Machine-learning estimates, not calculations

| crystal | theory | remark | work of separation [J/m²] |
|---|---|---|---|
| cubic PtSn$_{2}$(111) with a cubic Cu$_{3}$Au(111) overlayer | ML-r2SCAN+rVV10 | - | 1.8 |
| cubic Mo$_{3}$Al$_{2}$C(110) with a cubic Mo$_{3}$Ga(110) overlayer | ML-r2SCAN+rVV10 | - | 5.1 |
| cubic ZnGa$_{2}$O$_{4}$(100) with a cubic NdSe(100) overlayer | ML-r2SCAN+rVV10 | this method failed a lab check: work of separation | 2.5 |
| Zn(0001) on a molybdenum disilicide-type WSi$_{2}$(101) substrate | ML-r2SCAN+rVV10 | this method has passed no lab check, and failed one on pairs that react | 1.9 |
| hexagonal Ru(0001) with a cubic MgPd(100) overlayer | ML-r2SCAN+rVV10 | - | 3.4 |
| Im-3m Nb(111) on Fm-3m Pt(110) | ML-r2SCAN+rVV10 | - | 6.6 |
| cubic AgI(110) with a tetragonal Nb$_{5}$Ge$_{3}$(110) overlayer | ML-r2SCAN+rVV10 | this method failed a lab check: work of separation | 1.7 |
| Ag(111) on MgB-ended MgB2(10−14) (aluminium diboride structure) | ML-r2SCAN+rVV10 | this method has passed no lab check, and failed one on pairs that react | 2 |
| tetragonal HfH$_{2}$(112) with a cubic ScNi$_{2}$(111) overlayer | ML-r2SCAN+rVV10 | - | 3.2 |
| orthorhombic RuAl$_{2}$(111) with a cubic Pr$_{2}$O$_{3}$(110) overlayer | ML-r2SCAN+rVV10 | - | 1.8 |
| Pm-3m TmIn3(100) on Fm-3m Ir2P(100) | ML-r2SCAN+rVV10 | - | 4 |
| hexagonal CdSe(10-10) with an orthorhombic PdGe(101) overlayer | ML-r2SCAN+rVV10 | this method failed a lab check: work of separation | 1.1 |
| PrCuS2(001) [P2_1/c]/SbI3(0001) [R-3] | ML-r2SCAN+rVV10 | - | 0.3 |
| Tl(0001) on an orthorhombic perovskite-type CaZrO$_{3}$(001) substrate | ML-r2SCAN+rVV10 | this method failed a lab check: a work of adhesion's change between two substrates | 0.5 |
| hexagonal Re(10-10) with a tetragonal V$_{3}$B$_{2}$(100) overlayer | ML-r2SCAN+rVV10 | - | 5.6 |
| Os(0001) on OsB2(210) (ruthenium diboride structure) | ML-r2SCAN+rVV10 | this method has passed no lab check, and failed one on pairs that react | 4.2 |
| cubic LaTe(100) with a hexagonal La(0001) overlayer | ML-r2SCAN+rVV10 | - | 1.2 |
| monoclinic Cu$_{2}$SnS$_{3}$(010) with a SiC(110) [F-43m] overlayer | ML-r2SCAN+rVV10 | - | 1.8 |
| rhombohedral GeSb$_{2}$Te$_{4}$(0001) with a hexagonal Ru(0001) overlayer | ML-r2SCAN+rVV10 | this method failed a lab check: work of separation | 2 |
| hexagonal VP(10-10) with an orthorhombic PtSi(101) overlayer | ML-r2SCAN+rVV10 | - | 2 |
| Fm-3m Ir(110) on Pnma SnS(100) | ML-r2SCAN+rVV10 | this method failed a lab check: work of separation | 2.5 |
| SnSe(100) [Pnma] with a monoclinic HfZrO$_{4}$(102) [ferroelectric hafnia (210)] overlayer | ML-r2SCAN+rVV10 | - | 0.7 |
| tetragonal NbPd$_{3}$(101) with a tetragonal CuAl$_{2}$(101) overlayer | ML-r2SCAN+rVV10 | - | 3.9 |
| Sr(111) on a rutile-type IrO$_{2}$(101) substrate | ML-r2SCAN+rVV10 | this method has passed no lab check, and failed one on pairs that react | 3.2 |